Rough figures, taken from calculations and perturbed at random.

The migration energy barrier along the [0 0 1] direction that approximate DFT-r2SCAN assigns to Ta migration by the interstitial mechanism in ZrSiO4 (I41/amd, zircon-type, charge +5) is about 1.56 eV.
The approximate DFT-HSE06 data give the migration energy barrier along the [0 0 1] direction for S migration by the vacancy mechanism in SiO2 (P3221, α-quartz, on O's site, paired with a vacancy of O, charge 0) (remark: At the highest saddle the closed shell isn't the lowest electronic state) as 5.7 eV.
Here the barrier to long-range migration in three dimensions for vacancy-mediated zinc diffusion on the titanium sublattice in rock-salt titanium nitride is given by approximate DFT-r2SCAN as 3.27 eV.
Estimated migration barrier within the (-1 0 2) plane for magnesium interstitial migration in monoclinic hafnium oxide (2+ charge state) (approximate DFT-r2SCAN): about 2.76 eV.
Checked the approximate DFT-HSE06 migration barrier within the (0 0 1) plane for iron interstitial migration in bulk 2H-molybdenum disulfide (neutral charge state, unpaired electrons: 2) (remark: By the program's test, r2SCAN's top is a crossing of two electronic states, and not a smooth saddle; In r2SCAN, at the highest saddle, 1.0 electrons are in levels that lie above the host's conduction edge or under 0.15 eV below it, so they may be the host's, and the defect may not hold this charge there) and got 0.39 eV.
At the approximate DFT-r2SCAN level, the barrier to long-range migration in three dimensions for chlorine interstitial migration in zinc-blende indium phosphide (1+ charge state) is about 1.3 eV.
As for germanium interstitial migration in diamond-cubic carbon (neutral charge state, unpaired electrons: 2) (remark: If the spin changes on the way, to 0 unpaired electrons, the barrier in r2SCAN could be as low as 7.22 eV, or lower if opposite spins part; If the spin changes on the way, to 0 unpaired electrons, the barrier in HSE06 could be as low as 7.20 eV, or lower if opposite spins part), the barrier to long-range migration in three dimensions with approximate DFT-HSE06 comes out at 8.08 eV.
Next is La migration by the vacancy mechanism in HfO2 (Pca21, polar orthorhombic, on Hf's site, paired with a vacancy of Hf, charge -5) (remark: The r2SCAN search in 96 sites also met a path whose top is at only about 2.7 eV), where approximate DFT-HSE06 puts the migration barrier within the (0 1 0) plane at about 3.4 eV.
For the barrier to long-range migration in three dimensions of Sn migration by the interstitial mechanism in SiC (F-43m, 3C, charge +2) (remark: The final single points moved r2SCAN's barrier by +0.29 eV, so it depends on the k-points, or on which electronic state a run finds; In r2SCAN another form that isn't compact lies up to 0.3 eV below the one that the barrier counts from; At the lowest form or the saddle a carrier is only weakly bound, and spreads over much of the supercell; At the highest saddle the closed shell isn't the lowest electronic state), approximate DFT-HSE06 yields 4.19 eV.
